formula  symmetry  system  functional  remark  result
Zr2Be2Cl  P63/mmc  (0001) surface  ML-r2SCAN  -  work function Φ 3.66 eV
a-SiO2/a-HfO2 (oxide layer: 75% Sc + 25% Yb)  -  -  ML-r2SCAN  a learned potential made the glass; this method failed a lab check; the HfO2 is largely crystalline  gate threshold voltage shift -0.136 V
amorphous hafnium silicon aluminum oxynitride (Si/(Hf+Si+Al) = 0.31, Al/(Hf+Si+Al) = 0.29, N/(N+O) = 0.57)  -  -  ML-r2SCAN with HSE06's shift  a learned potential made the glass; this method failed a lab check  predicted optical band gap E_g from the Tauc plot 3.80 eV
Cu4HfTe4  P-43m  -  ML-r2SCAN  -  high-frequency dielectric constant ε_∞ (r2SCAN) 9.5
film of Zr (0001) on rutile-type ZnF2 (100)  -  -  ML-r2SCAN+rVV10 with HSE06 band edges  -  n-SBH 1.00 eV
ScZn4Al2 intermetallic  No. 164  -  ML-r2SCAN  -  formation energy from the elements -0.20 eV/atom
vanadium hafnium oxide (V2Hf4O11)  No. 2  neutral O vacancy defect (Va_{O}), O-rich  ML-r2SCAN+U  -  ΔE_f 5.97 eV
C6Br4N2O2  No. 14  -  ML-r2SCAN+rVV10  -  m_e* 4.3 m₀
ω-hafnium  -  dilute Al dopant  ML-r2SCAN  -  heat of solution ΔH_sol from the pure element -0.53 eV
amorphous zinc silicon oxynitride (Si/(Zn+Si) = 0.35, N/(N+O) = 0.47)  -  -  ML-r2SCAN+rVV10  a learned potential made the glass  E_form -1.41 eV/atom
a-Zr0.69Al0.22Ta0.09O1.935  -  -  ML-r2SCAN+rVV10  a learned potential made the glass  E 139 GPa
niobium ruthenium zinc boride (Nb2Ru5ZnB2)  No. 127  interchange of one B atom and one Ru atom, charge: 0  ML-r2SCAN  -  energy cost of swapping two nearby atoms 3.24 eV
calcium vanadium nitride (CaVN2)  No. 129  -  ML-r2SCAN  -  mean linear CTE at 300 K 9.1 ppm/K
diiron carbide  No. 58  (120) surface  ML-r2SCAN  -  work function Φ 4.51 eV
P4/nmm Bi2OS2(001) on I4mm BaSrTi2O6(110) [perovskite (100)]  -  -  ML-r2SCAN+rVV10 with HSE06 band edges  -  VBO (Bi2OS2 relative to BaSrTi2O6) 1.67 eV
CoAl(110) on Ta2O5(110) (B-type pentoxide structure)  -  -  ML-r2SCAN+rVV10 with HSE06 band edges  -  n-SBH 1.48 eV
CoSi2 (110)/WSe2 monolayer contact  -  -  ML-r2SCAN+rVV10  -  unrelaxed work of separation W_sep 0.51 J m⁻²
Fe0.85Co0.05Ti0.04B0.06 metallic glass  -  -  ML-r2SCAN  a learned potential made the glass  E_form 0.09 eV/atom
arsenic monosulfide  No. 60  substitutional Cl on the S site (ClS)  ML-r2SCAN+rVV10 with HSE06 band edges  further charges may be stable  ε(0/1-) − E_v 1.01 eV
yttrium tungsten oxide (Y3WO7)  No. 11  (12-1) surface, from the bulk band edges  ML-HSE06  -  ionization potential 4.52 eV
amorphous Y82La18 oxide  -  -  ML-r2SCAN+rVV10  a learned potential made the glass  E 102 GPa
tetragonal K2PdCl4 (111) on top of rhombohedral Bi2Te2S (0001)  -  -  ML-r2SCAN+rVV10  this method failed a lab check  W_sep 0.20 J m⁻²
a-Zn0.45Al0.31Te0.24O1.395  -  -  ML-r2SCAN  a learned potential made the glass  total dielectric constant (electronic + ionic) 12.4
Au3NiO  Cmcm  -  ML-r2SCAN  -  electron-phonon resistivity at 300 K 23.8 uOhm cm
Tb2Ir2Zr  C2/c  (10-2) surface  ML-PBEsol  -  work function Φ 3.41 eV
CuGaTeS  No. 9  S-on-Te antisite defect (STe), in the growth that favours it most  ML-r2SCAN+rVV10 with HSE06 band edges  further charges may be stable  defect formation energy with E_F halfway between the VBM and CBM 0.11 eV
Zr2Ga3Ni9Pt4Rh4  Immm  (100) surface  ML-r2SCAN  -  work function Φ 4.65 eV
WSi2N4  No. 160  -  ML-r2SCAN  -  optical dielectric constant 6.26
Ba2GeP2  No. 14  -  ML-r2SCAN  -  predicted electronic band gap 0.67 eV
ScZrPd intermetallic  No. 63  -  ML-r2SCAN  -  intraband plasma frequency 3.65 eV
ScPO2S2  No. 2  (010) surface, from the bulk band edges  ML-HSE06  -  ionization potential 7.47 eV
tetragonal Ba2ZrO4 (001)/monoclinic MnPS3 (001) junction  -  -  ML-r2SCAN+rVV10 with HSE06 band edges  -  VBO (Ba2ZrO4 relative to MnPS3) 1.45 eV